Estimated by a model fitted to DFT

| Formula | Symmetry | System | Theory | Remark | Result |
|---|---|---|---|---|---|
| monoclinic HfO2 | - | nearest-neighbor pair of a vacant Hf site and substitutional N on the O sublattice | ML-predicted HSE06 | shallow levels aren't counted | transition level above valence band (+4/+3) 0.27 eV |
| θ-Al2O3 | - | nearest-neighbour pair of the C_O substitutional defect and the Ga_Al substitutional defect | ML-estimated HSE06 | - | binding energy for C_O(+3) + Ga_Al(0) → C_O–Ga_Al(+3) 0.19 eV |
| 4H-SiC | P63mc | nearest-neighbour configuration of Sb substituting for C and a single F interstitial | estimated HSE06 | shallow levels aren't counted | +1/0 level relative to the VBM 0.63 eV |